# Machine-learning estimates for possibly hypothetical materials (not first-principles results)

OsTa/HfO$_{2}$ gate stack | ML-r²SCAN (remark: a learned potential made the glass) | unrelaxed work of separation 3.45 J m-2
BeSr$_{2}$O$_{3}$ (C2/c) | ML-r²SCAN | effective mass of holes 3.3 m0